Estimated by a model fitted to DFT

[ML-HSE06] polar orthorhombic HfO2, Ag on Hf's site next to Lu on Hf's site: binding energy for Ag_Hf(-3) + Lu_Hf(-1) → Ag_Hf–Lu_Hf(-4) = -0.34 eV